{"compound": "YH44C24NO4", "space_group": "Ama2", "method": "ML-PBE0", "optical permittivity ε_opt": 2.36}